formula, symmetry, theory, remark, result
triclinic AgCd4Tl7Br8Cl8, P-1, ML-r2SCAN+rVV10 shifted to the HSE06 gap, -, birefringence at long wavelengths 0.031
Tl3ScP2O6, P-3m1, ML-r2SCAN+SOC, -, valence spin splitting coefficient α 0.0000 eV Å
monoclinic Mo3Hg2Cl2F6, P21/c, ML-r2SCAN+U, -, distance to the next conduction band of its spin 0.08 eV
orthorhombic Sc3GeMg, Pmc21, ML-r2SCAN, -, mean interband ε2 from 800 to 2500 nm 32.9
orthorhombic Ga2RhMg3, Immm, ML-r2SCAN, -, plasmonic quality −ε1/ε2 at 633 nm 0.50
monoclinic Cu3MnCr4O16, Pm, ML-r2SCAN+U, -, bulk over shear modulus 1.75
tetragonal CZrCo4Zn2, P4/mmm, ML-r2SCAN, "probably metallic, and in good metals electrons carry most of the heat", minimum lattice thermal conductivity 1.32 W/(m K)
monoclinic NbCuF6, C2/m, ML-r2SCAN, -, predicted least direct gap 0.91 eV